Estimates for ideal, clean interfaces

When hexagonal nickel arsenide (101̄0) on tetragonal copper gallium sulfide (110) is calculated with ML-r2SCAN+rVV10 (remark: this method failed a lab check: work of separation), the work of interfacial separation is 1.18 J/m2.

When orthorhombic dimolybdenum carbide (101) on hexagonal CaIn₂P₂(0001) is calculated with ML-r2SCAN+rVV10 (remark: this method failed a lab check: work of separation), the work of interfacial separation is 2.69 J/m2.

When monoclinic niobium triselenide (001) on cubic vanadium(110) is calculated with ML-r2SCAN+rVV10, the work of interfacial separation is 3.2 J/m2.

We ran ML-r2SCAN+rVV10 on tetragonal Zr₂Ni(110) on cubic TmMg(110) and found that its work of interfacial separation is 2.79 J/m2.

We ran ML-r2SCAN+rVV10 on cubic titanium nitride (100) on hexagonal rhodium monotelluride (101̄0) and found that its work of interfacial separation is 0.83 J/m2.

When cubic barium selenide (100) on tetragonal CuBS₂(101) is calculated with ML-r2SCAN+rVV10, the work of interfacial separation is 0.91 J/m2.

We ran ML-r2SCAN+rVV10 on Pm-3m FeRh(100) on R-3m Sb2Te2Se(0001) (remark: this method failed a lab check: work of separation) and found that its work of interfacial separation is 1.84 J/m2.

We ran ML-r2SCAN+rVV10 on P-6m2 TaN(10-10) on Fm-3m Li2Te(110) (remark: this method failed a lab check: work of separation) and found that its work of interfacial separation is 0.45 J/m2.

We ran ML-r2SCAN+rVV10 on cubic HfMo₂(110) on rhombohedral LaCuO₃(112̄0) and found that its work of interfacial separation is 6.22 J/m2.

When tetragonal TaNi₂(001) on orthorhombic dicalcium silicide (100) is calculated with ML-r2SCAN+rVV10 (remark: this method failed a lab check: work of separation), the work of interfacial separation is 2.42 J/m2.

When P63mc BeO(11-20) on Pnma BaCu2Se2(101) is calculated with ML-r2SCAN+rVV10, the work of interfacial separation is 0.45 J/m2.

We ran ML-r2SCAN+rVV10 on cubic niobium(111) on tetragonal barium triselenide (100) (remark: this method failed a lab check: work of separation) and found that its work of interfacial separation is 3.79 J/m2.